Output of a DFT surrogate for known or invented materials (not first-principles results)

compound & space group & functional & result \\
\hline
K2AgCo(NO2)6 & Fm-3 & ML-r²SCAN+U & frequency of the uppermost LO branch as q → 0 1451 cm-1 \\
Pb$_{3}$Li$_{4}$O$_{8}$ & R$\bar{3}$m & ML-r²SCANh & predicted minimum direct band gap 2.4 eV \\